Approximate values: calculated results with some random noise added.

The short answer is that the approximate r²SCAN+rVV10 work of separation W_sep for Ag(111) bonded to W-terminated W2B(001) is about 3.75 J/m^2.
In the case of the Sr vacancy complexed with Mg incorporated on the Ti sublattice (VSr–MgTi) in tetragonal SrTiO3 (I4/mcm) (remark: sensitive to the host's soft mode; the perfect host can distort, which the reference lacks; the host may rearrange around Mg_Ti–v_Sr(0)), the metastable (−1/0) defect level above the top of the valence band from approximate r2SCAN meta-GGA is -0.68 eV.
Approximate HSE06 hybrid DFT | Si-vacancy-assisted migration of Si-site Bi in SiC (F-43m, 3C, charge state 0, unpaired electrons: 1) (remark: The lowest form's or the saddle's largest moves, in the smaller cell and then in HSE06, add up to over 0.8 Å, so HSE06's value is less sure) | migration energy (Em) for three-dimensional transport | 5.9 eV
Approximate r²SCAN+rVV10 with HSE06 band edges | Pca21 PtGeSe(010) on Fm-3m SrO(100) | VBM of PtGeSe relative to SrO | about -0.1 eV
We consider aluminum sitting on gallium or indium sites where the In0.5Ga0.5As layer meets the underlying InP(001) (1.43×10¹⁴ per cm²), for which the approximate r2SCAN meta-GGA energy at the In site in the seventh atomic layer of InP relative to the main interface site is 0.04 eV.
The change in n-type Schottky barrier height obtained with approximate r²SCAN (Ansatz, on VASP's structure) for As for Si in the film (site 8, with 7 Ti and 1 Si as neighbours) at a contact of amorphous Ti0.50Si0.50 on Si, sample 1 is about 0.15 eV.
Method: approximate r2SCAN meta-GGA; property: diffusivity activation energy EA; structure: Zn migration by the vacancy mechanism in Cu (Fm-3m, fcc, on Cu's site, paired with a vacancy of Cu); value: about 2.25 eV.
Estimated minimum computed energy of the pair at 5.67 Å relative to the pair at its shortest separation (total charge -2) for Cu incorporated on the Ga sublattice complexed with B incorporated on the Ga sublattice (CuGa–BGa) in cubic GaAs (approximate r2SCAN meta-GGA): about 0.06 eV.
Approximate r²SCAN+rVV10 puts the work of separation W_sep for Pr(0001) (P6_3/mmc) grown on Si2N2O(010) (Cmc2_1) (remark: this method failed a lab check: work of separation) at about 2.90 J/m^2.
Approximate r2SCAN meta-GGA puts the (0/+2) defect level above the top of the valence band for H in an interstitial position complexed with H in an interstitial position (H_i–H_i) in HfSiO4 (I4_1/amd) at 2.89 eV.
